CdIrO4 [Cmmm], neutral O vacancy, O-rich
functional: ML-DFT (r2SCAN)
energy of formation: 1.83 eV

Tm2SiO5 [P-1], neutral O vacancy, O-rich
functional: ML-DFT (r2SCAN)
energy of formation: 6.07 eV

Mn2SnO6 [P-31m, #162], neutral missing Sn atom, at the Sn-rich extreme
functional: ML-r2SCAN+rVV10
energy of formation: 10.68 eV

Cu2IrO5 [Pnma, #62], neutral missing O atom, at the O-rich extreme
functional: ML-DFT (r2SCAN)
energy of formation: 1.48 eV

Zn3In2Sb3As5 [C2/c], neutral In vacancy, In-rich
functional: ML-r2SCAN+rVV10
energy of formation: 2.31 eV

Mn3Fe [I-4], neutral Fe vacancy, Fe-rich
functional: ML-DFT (r2SCAN)
energy of formation: 1.56 eV

Rh2ZrS5 [C2/m, #12], neutral missing S atom, at the S-rich extreme
functional: ML-r2SCAN+rVV10
energy of formation: 2.14 eV

In3Te4 [C2/m, #12], neutral missing In atom, at the In-rich extreme
functional: ML-DFT (r2SCAN)
energy of formation: 0.56 eV

Al2InIr2O9 [R-3m, #166], neutral missing Al atom, at the Al-rich extreme
functional: ML-DFT (r2SCAN)
energy of formation: 9.57 eV

Ir3CuPt2 [Pmc2_1, #26], neutral missing Pt atom, at the Pt-rich extreme
functional: ML-DFT (r2SCAN)
energy of formation: 1.27 eV

Bi2TeSe2 [P-3m1], neutral Se vacancy, Se-rich
functional: ML-DFT (r2SCAN)
energy of formation: 1.91 eV

CaLa2S4 [Pnma, #62], neutral missing La atom, at the La-rich extreme
functional: ML-DFT (r2SCAN)
energy of formation: 9.07 eV

CRh3 [Pm-3m, #221], neutral missing Rh atom, at the Rh-rich extreme
functional: ML-DFT (r2SCAN)
energy of formation: 1.33 eV

Mo3Te4 [R-3, #148], neutral missing Mo atom, at the Mo-rich extreme
functional: ML-r2SCAN+rVV10
energy of formation: 2.22 eV

Mg2Ag2Al [Immm, #71], neutral missing Al atom, at the Al-rich extreme
functional: ML-DFT (r2SCAN)
energy of formation: 1.14 eV

Lu2NiO5 [P4_2/mbc, #135], neutral missing Lu atom, at the Lu-rich extreme
functional: ML-DFT (r2SCAN)
energy of formation: 13.17 eV